Surrogate-model predictions

When P63/mmc Hf3Al3C5(0001) on Fm-3m Co2MnSn(111) is calculated with ML-r²SCAN+rVV10, the interface separation energy is 4 J/m². We ran ML-r²SCAN+rVV10 on the Ti$_3$O (0001)/Pt$_2$Si$_3$ (0001) interface and found that its interface separation energy is 4.3 J/m².